Machine-learning estimates, not calculations

sodium(110)/divanadium carbide (110) stack by estimated r2SCAN+rVV10 (remark: this method has passed no lab check, and failed one on pairs that react) => W_sep 1.3 J m-2
Pm-3m barium stannate (100) on top of R-3m cuprous ferrite (01-12) by estimated r2SCAN+rVV10 => W_sep 2.1 J m-2
P42/mnm tantalum dioxide (101) on top of P-62m tantalum nitride (10-10) by estimated r2SCAN+rVV10 => W_sep 4 J m-2
Fm-3m VN(100) on Fm-3m NiO(100) by estimated r2SCAN+rVV10 (remark: this method failed a lab check: work of separation) => W_sep 2.9 J m-2
Fm-3m scandium dodecaboride (110) on top of P42/mnm ruthenium dioxide (100) by estimated r2SCAN+rVV10 => W_sep 4.2 J m-2
P6/mmm SrAg5(0001) on top of Fm-3m gold(100) by estimated r2SCAN+rVV10 => W_sep 2.6 J m-2
Cmcm tantalum monoboride (001) on top of P41212 silica(101) by estimated r2SCAN+rVV10 (remark: this method failed a lab check: work of separation) => W_sep 2.7 J m-2
thallium(0001)/titanium monosilicide (110) stack by estimated r2SCAN+rVV10 (remark: this method has passed no lab check, and failed one on pairs that react) => W_sep 1.2 J m-2
I4/mcm ditungsten boride (101) on top of I41/amd hafnium silicate (101) by estimated r2SCAN+rVV10 (remark: this method failed a lab check: work of separation) => W_sep 2 J m-2
copper(001)/Si-terminated cobalt monosilicide (111) stack by estimated r2SCAN+rVV10 (remark: this method has passed no lab check, and failed one on pairs that react) => W_sep 3.3 J m-2
Pnma Ru2Si(100) on top of Cmcm CaAg(001) by estimated r2SCAN+rVV10 => W_sep 2.8 J m-2
P63/mmc Pm(0001) on Fddd TiSi2(010) by estimated r2SCAN+rVV10 => W_sep 2.7 J m-2